## monoclinic YSe2 (100) (P2_1/c, monoclinic), from the bulk band edges
ML-r²SCAN+rVV10 results
ionization potential (IP): 5.48 eV

## triclinic Sr3Ca3Ta4Ni2O18 (001) (P-1, triclinic), from the bulk band edges
ML-HSE06 results
ionization potential (IP): 5.40 eV

## Li2BaI4 (Cccm), (010) surface, from the bulk band edges
ML-r²SCAN results
ionization potential (IP): 6.57 eV

## rhombohedral GeBi2S4 (10-14) (R-3m, rhombohedral), from the bulk band edges
ML-r²SCAN+rVV10 results
ionization potential (IP): 5.06 eV

## Rb2PaF7 (C2/c), (001) surface, from the bulk band edges
ML-HSE06 results
ionization potential (IP): 9.80 eV

## CaFe2(As2O7)2 (P-1), (001) surface, from the bulk band edges
ML-HSE06 results
ionization potential (IP): 8.82 eV

## cubic ScN (331) (F-43m, cubic), from the bulk band edges
ML-r²SCAN results
ionization potential (IP): 3.95 eV

## triclinic BaSn2F6 (010) (P-1, triclinic), from the bulk band edges
ML-HSE06 results
ionization potential (IP): 6.32 eV

## EuBr2 (P4/n), (001) surface, from the bulk band edges
ML-r²SCAN+rVV10 results
ionization potential (IP): 4.11 eV

## monoclinic Cu4H6Se6IBr (010) (Pc, monoclinic), from the bulk band edges
ML-r²SCAN+rVV10 results
ionization potential (IP): 5.27 eV

## triclinic NiMoF6 (010) (P-1, triclinic), from the bulk band edges
ML-HSE06 results
ionization potential (IP): 7.98 eV

## Mg3As2 (P-3m1), (01-11) surface, from the bulk band edges
ML-r²SCAN+rVV10 results
ionization potential (IP): 4.07 eV

## Na2ZnAl6O11 (C2/c), (20-1) surface, from the bulk band edges
ML-HSE06 results
ionization potential (IP): 7.39 eV

## SrFeO2 (Amm2), (010) surface, from the bulk band edges
ML-HSE06 results
ionization potential (IP): 4.09 eV

## HoBiO3 (Pbcm), (100) surface, from the bulk band edges
ML-HSE06 results
remark: 4f levels left out
ionization potential (IP): 5.89 eV

## cubic BaSrDySbO6 (210) (F-43m, cubic), from the bulk band edges
ML-r²SCAN+U results
remark: 4f levels left out
ionization potential (IP): 5.17 eV